Values estimated by a neural network for real and hypothetical materials.

Calculations on N_O in AlGaO3 [R32, #155] with ML-hybrid DFT (HSE06) (remark: further charges may be stable) yield a (+/0) CTL above the VBM of 1.45 eV. With ML-r2SCAN with HSE06 band edges, we obtain for vanadium replacing Ge in CaGeO3 [C2/c, #15] (remark: further charges may be stable) a (+/0) CTL above the VBM of 3.12 eV. With ML-hybrid DFT (HSE06), we obtain for Mg_Cu in enargite-type Cu3PSe4 (remark: further charges may be stable) a (+/0) CTL above the VBM of 1.07 eV. Calculations on La vacancy in Co3LaTe4 [P-43m] with ML-r2SCAN+rVV10 with HSE06 band edges (remark: further charges may be stable) yield a (+/0) CTL above the VBM of 0.32 eV. Calculations on O_i in Ga3O7As [R3m, #160] with ML-hybrid DFT (HSE06) (remark: further charges may be stable) yield a (+/0) CTL above the VBM of 1.86 eV. With ML-hybrid DFT (HSE06), we obtain for As_Si in HgAg2SiS4 [I-42m, #121] (remark: further charges may be stable) a (+/0) CTL above the VBM of 1.25 eV. Calculations on V_S in MnS [R-3m, #166] with ML-DD-RSH-CAM (remark: further charges may be stable) yield a (+/0) CTL above the VBM of 1.65 eV. Calculations on interstitial O in Ba2OS [I-42d] with ML-r2SCAN with HSE06 band edges (remark: further charges may be stable) yield a (+/0) CTL above the VBM of 0.43 eV.